Machine-learning estimates, not calculations

Task: estimate the ML-HSE06 result for a carbon–fluorine defect pair (C_i–F_i) in 2H-Se2W (remark: shallow levels aren't counted).
Answer: transition level above valence band (0/-1) 1.35 eV

Q: What does ML-predicted HSE06 give for a germanium–tungsten defect pair (Ge_Al–W_Al) in α-Al2O3 (R-3c) (remark: shallow levels aren't counted)?
A: The transition level above valence band (+1/0) is 5.07 eV.

Q: What does ML-predicted HSE06 give for an iodine–vacancy defect pair (I_O–V_O) in antiferrodistortive O3SrTi (remark: shallow levels aren't counted)?
A: The transition level above valence band (+6/+5) is 0.42 eV.

Q: What does ML-estimated HSE06 give for In on Hf's site next to Y on Hf's site in HfO2 (Pca21) (remark: shallow levels aren't counted)?
A: The transition level above valence band (+1/0) is 0.46 eV.

Q: What does surrogate HSE06 give for Te on N's site next to a vacancy of N in wurtzite AlN (P63mc) (remark: shallow levels aren't counted)?
A: The transition level above valence band (+3/+2) is 0.51 eV.

Q: What does surrogate HSE06 give for a magnesium–silicon defect pair (Mg_Hf–Si_Zr) in ordered Hf0.5Zr0.5O2 (Pc) (alloy in an ordered configuration) (remark: shallow levels aren't counted)?
A: The transition level above valence band (-2/-4) is 5.36 eV.

Q: What does estimated HSE06 give for Ga on Zr's site next to In on Si's site in ZrSiO4 (I41/amd) (remark: shallow levels aren't counted)?
A: The transition level above valence band (+1/0) is 0.27 eV.

Q: What does estimated HSE06 give for an yttrium–oxygen defect pair (Y_Ga–O_i) in monoclinic Ga2O3 (remark: shallow levels aren't counted)?
A: The transition level above valence band (+2/+1) is 0.6 eV.

Q: What does ML-estimated HSE06 give for Ga on Sn's site next to Si on Sn's site in α-SnO (P4/nmm) (remark: shallow levels aren't counted)?
A: The transition level above valence band (0/-1) is 0.28 eV.

Q: What does ML-predicted HSE06 give for Mg on Al's site next to Si on As's site in zinc-blende AlAs (F-43m) (remark: shallow levels aren't counted)?
A: The transition level above valence band (0/-1) is 0.12 eV.

Task: estimate the ML-predicted HSE06 result for Sb on C's site next to interstitial Cr in 4H-SiC (P63mc) (remark: shallow levels aren't counted).
Answer: transition level above valence band (+1/0) 2.55 eV

Q: What does ML-estimated HSE06 give for As on O's site next to interstitial F in monoclinic ZrO2 (P21/c) (remark: shallow levels aren't counted)?
A: The transition level above valence band (+1/0) is 2.5 eV.

Q: What does ML-predicted HSE06 give for a germanium–indium defect pair (Ge_La–In_La) in hexagonal La2O3 (remark: shallow levels aren't counted)?
A: The transition level above valence band (-1/-3) is 4.47 eV.

Task: estimate the estimated HSE06 result for a molybdenum–iron defect pair (Mo_W–Fe_i) in 2H-S2W (P63/mmc) (remark: shallow levels aren't counted).
Answer: transition level above valence band (+2/+1) 0.28 eV

Q: What does ML-predicted HSE06 give for an arsenic–sodium defect pair (As_Si–Na_Si) in low quartz (O2Si) (remark: shallow levels aren't counted)?
A: The transition level above valence band (-2/-4) is 6.74 eV.

Task: estimate the ML-estimated HSE06 result for Li on In's site next to Sr on In's site in zinc-blende InP (F-43m) (remark: shallow levels aren't counted).
Answer: transition level above valence band (+1/0) 0.09 eV